Machine-learning estimates, not calculations

compound & method & remark & result \\
\hline
hexagonal Co (0001) grown on AgCd$_{2}$GaS$_{4}$ (100) & ML-predicted r²SCAN+rVV10 & this method failed a lab check: work of separation & separation work 1.94 J m-2 \\
Co$_{2}$AlSi$_{2}$ (11$\bar{2}$0) grown on ErMg (110) & ML-predicted r²SCAN+rVV10 & - & separation work 3.06 J m-2 \\
BeS (110) grown on AlF$_{3}$ (01$\bar{1}$2) & ML-predicted r²SCAN+rVV10 & - & separation work 0.87 J m-2 \\
Pm-3m ScPt3(100) on Cmcm BaZnOS(010) & ML-predicted r²SCAN+rVV10 & this method failed a lab check: work of separation & separation work 1.42 J m-2 \\
Fd-3m LaNi2(111) on Fd-3m Ti2C(111) & ML-predicted r²SCAN+rVV10 & - & separation work 2.95 J m-2 \\
ScGe (010) grown on Hf$_{5}$Ge$_{3}$ (10$\bar{1}$0) & ML-predicted r²SCAN+rVV10 & - & separation work 2.78 J m-2 \\
Sr (001) in contact with Li$_{3}$PO$_{4}$ (110) & ML-predicted r²SCAN+rVV10 & this method failed a lab check: a work of adhesion's change between two substrates & ideal work of separation (W$_{sep}$) 0.51 J m-2 \\
Zr(0001) on Ga-ended Ti2GaC(0001) (211 MAX structure) & ML-predicted r²SCAN+rVV10 & this method has passed no lab check, and failed one on pairs that react & ideal work of separation (W$_{sep}$) 3.68 J m-2 \\
Pm-3m BaMoO3(110) on Fd-3m Si(110) & ML-predicted r²SCAN+rVV10 & this method failed a lab check: work of separation & separation work 2.01 J m-2 \\
ZrTe$_{2}$ (0001) grown on PtSi (100) & ML-predicted r²SCAN+rVV10 & - & separation work 0.69 J m-2 \\
Os (0001) in contact with ε-TaN-structured TaN (11$\bar{2}$0) & ML-predicted r²SCAN+rVV10 & this method has passed no lab check, and failed one on pairs that react & ideal work of separation (W$_{sep}$) 2.83 J m-2 \\
In$_{2}$Se$_{3}$ (10$\bar{1}$0) grown on CrSBr (001) & ML-predicted r²SCAN+rVV10 & - & separation work 0.15 J m-2 \\
SrRuO$_{3}$ (100) grown on Nb$_{4}$AlC$_{3}$ (0001) & ML-predicted r²SCAN+rVV10 & - & separation work 3.45 J m-2 \\
WC (10$\bar{1}$0) grown on SrSn (001) & ML-predicted r²SCAN+rVV10 & - & separation work 1.84 J m-2 \\
WSi$_{2}$ (001) grown on TlBiTe$_{2}$ (10$\bar{1}$4) & ML-predicted r²SCAN+rVV10 & this method failed a lab check: work of separation & separation work 1.37 J m-2 \\
TiRe (111) grown on SrCl$_{2}$ (111) & ML-predicted r²SCAN+rVV10 & this method failed a lab check: work of separation & separation work 0.73 J m-2 \\
P4/nmm CaHI(001) on Pnma Sb2S3(100) & ML-predicted r²SCAN+rVV10 & - & separation work 0.15 J m-2 \\
MnPd (110) grown on NbAu$_{2}$ (10$\bar{1}$0) & ML-predicted r²SCAN+rVV10 & - & separation work 3.71 J m-2 \\
SrY$_{2}$O$_{4}$ (001) grown on rhombohedral GeTe (11$\bar{2}$0) & ML-predicted r²SCAN+rVV10 & - & separation work 0.8 J m-2 \\
CrB$_{4}$ (001) grown on BaPd (010) & ML-predicted r²SCAN+rVV10 & - & separation work 1.76 J m-2 \\
YCu$_{5}$ (0001) grown on Ge$_{2}$As$_{2}$Te$_{5}$ (0001) & ML-predicted r²SCAN+rVV10 & this method failed a lab check: work of separation & separation work 1.47 J m-2 \\
CuAl (001) grown on FeAl$_{3}$Si$_{2}$ (001) & ML-predicted r²SCAN+rVV10 & - & separation work 3.04 J m-2 \\
Fm-3m Fe3Al(100) on P-6m2 MoC(11-20) & ML-predicted r²SCAN+rVV10 & - & separation work 4.57 J m-2 \\
HfW$_{2}$ (110) grown on monoclinic BiVO$_{4}$ (010) & ML-predicted r²SCAN+rVV10 & this method failed a lab check: work of separation & separation work 2.61 J m-2 \\
ThNi$_{2}$ (0001) grown on Ti$_{2}$N (110) & ML-predicted r²SCAN+rVV10 & - & separation work 4.91 J m-2 \\
Fm-3m Ag(110) on Pna21 MgGeN2(010) & ML-predicted r²SCAN+rVV10 & this method failed a lab check: work of separation & separation work 1.13 J m-2 \\
PtIn$_{2}$ (111) grown on NdHg (110) & ML-predicted r²SCAN+rVV10 & - & separation work 1.74 J m-2 \\
TiRu (100) grown on 6H SiC (10$\bar{1}$0) & ML-predicted r²SCAN+rVV10 & this method failed a lab check: work of separation & separation work 5.2 J m-2 \\
R-3m Sb(01-15) on R-3m CaUO4(01-12) & ML-predicted r²SCAN+rVV10 & this method failed a lab check: work of separation & separation work 0.39 J m-2 \\
Al (110) grown on Ni$_{3}$C (10$\bar{1}$4) & ML-predicted r²SCAN+rVV10 & - & separation work 4.56 J m-2 \\
La (111) in contact with B-terminated MoB$_{2}$ (0001) & ML-predicted r²SCAN+rVV10 & this method has passed no lab check, and failed one on pairs that react & ideal work of separation (W$_{sep}$) 3.9 J m-2 \\
ZrGe (110) grown on InGaN$_{2}$ (010) [wurtzite (10-10)] & ML-predicted r²SCAN+rVV10 & this method failed a lab check: work of separation & separation work 2.17 J m-2 \\